Estimates from a network trained on simulations for known or invented materials (not simulated directly).

| Compound | Space group | System | Functional | Migration barrier [eV] |
|---|---|---|---|---|
| CaSiGe3C2 | P63/mmc | Ca migration by the vacancy mechanism, path: the easiest | ML-r²SCAN on a learned potential's paths | 1.83 |
| Ac₃AgGeSe₇ | #173 | diffusion of interstitial Ag, ion charge: 1, path: the easiest | ML-r²SCAN on a learned potential's paths | 0.22 |
| PbS | #129 | Pb vacancy hopping, ion charge: 2, path: the easiest | ML-HSE06 on a learned potential's paths | 0.98 |
| Ca6Mg23 | Fm-3m | Ca migration by the vacancy mechanism, path: the easiest | ML-HSE06 on a learned potential's paths | 0.83 |
| CsDyS₂ | #194 | Dy vacancy hopping, ion charge: 2, path: the easiest | ML-r²SCAN on a learned potential's paths | 2.01 |
| Na₉Ca₂Ga₃Mo₃O₂₃ | #186 | Ca vacancy hopping, ion charge: 2, path: the easiest | ML-r²SCAN+U on a learned potential's paths | 1.78 |
| AgBiS₂ | #141 | diffusion of interstitial Bi, ion charge: 1, path: the easiest | ML-r²SCAN on a learned potential's paths | 0.51 |
| Ba4GeP4 | P-43n | Ba migration by the vacancy mechanism, charge: 2, path: the easiest | ML-r²SCAN on a learned potential's paths | 0.96 |
| Cr2W2O9 | C2/c | W migration by the vacancy mechanism, charge: 2, path: the easiest | ML-r²SCAN on a learned potential's paths | 3.22 |
| K₂RuONAt₅ | #62 | K vacancy hopping, ion charge: 1, path: the easiest | ML-HSE06 on a learned potential's paths | 0.55 |
| LaGaO₃ | #167 | diffusion of interstitial La, ion charge: 3, path: the easiest | ML-r²SCAN on a learned potential's paths | 0.59 |
| BeSe | #216 | diffusion of interstitial Be, ion charge: 2, path: the easiest | ML-HSE06 on a learned potential's paths | 0.57 |
| RbLiMgO₂ | #12 | Rb vacancy hopping, ion charge: 3, path: the easiest | ML-r²SCAN on a learned potential's paths | 0.47 |
| Ta₂TiAs₇Pd₁₄ | #36 | Pd vacancy hopping, path: the easiest | ML-r²SCAN+rVV10 on a learned potential's paths | 0.96 |
| Na₂GeSe₃ | #9 | Na vacancy hopping, ion charge: 1, path: the easiest | ML-HSE06 on a learned potential's paths | 0.23 |
| Cu₃SbZn₄ | #121 | diffusion of interstitial Cu, path: the easiest | ML-r²SCAN on a learned potential's paths | 0.18 |
| Ru₃TiO₈ | #71 | O vacancy hopping, path: the easiest | ML-r²SCAN on a learned potential's paths | 1.41 |
| LaMoO₄Cl | #2 | La vacancy hopping, ion charge: 2, path: the easiest | ML-r²SCAN on a learned potential's paths | 2.04 |
| Zr₆Al₂O | #225 | O vacancy hopping, path: the easiest | ML-r²SCAN on a learned potential's paths | 2.57 |
| CsUV₃O₁₁ | #4 | vanadium vacancy hopping, ion charge: 3, path: the easiest | ML-r²SCAN on a learned potential's paths | 1.93 |
| Ba₂MgTe₃ | #71 | Ba vacancy hopping, ion charge: 2, path: the easiest | ML-HSE06 on a learned potential's paths | 0.92 |
| Ga₂Cu₄Te₁₀Mo₅ | #11 | diffusion of interstitial Mo, path: the easiest | ML-r²SCAN on a learned potential's paths | 1.13 |
| Pb₂V₂O₇ | #147 | Pb vacancy hopping, ion charge: 2, path: the easiest | ML-HSE06 on a learned potential's paths | 1.27 |
| V4Ga2PC | Im-3 | Ga migration by the interstitial mechanism, path: the easiest | ML-r²SCAN on a learned potential's paths | 0.20 |
| MgAl₂ | #129 | diffusion of interstitial Al, path: the easiest | ML-r²SCAN on a learned potential's paths | 0.19 |
| InRuO₃ | #159 | O vacancy hopping, path: the easiest | ML-r²SCAN on a learned potential's paths | 1.42 |
| PtRh2S4 | Fd-3m | S migration by the vacancy mechanism, path: the easiest | ML-r²SCAN on a learned potential's paths | 1.17 |
| Na₃PS₄ | #114 | diffusion of interstitial Na, ion charge: 1, path: the easiest | ML-HSE06 on a learned potential's paths | 0.09 |
| Y₂WO₆ | #150 | diffusion of interstitial W, ion charge: 2, path: the easiest | ML-HSE06 on a learned potential's paths | 1.27 |
| NiRh₇ | #225 | Rh vacancy hopping, path: the easiest | ML-r²SCAN on a learned potential's paths | 1.66 |
| SnTe | Pnma | Te migration by the vacancy mechanism, charge: -2, path: the easiest | ML-r²SCAN+rVV10 on a learned potential's paths | 0.50 |
| La₃Bi₂Sn | #65 | La vacancy hopping, path: the easiest | ML-r²SCAN on a learned potential's paths | 1.60 |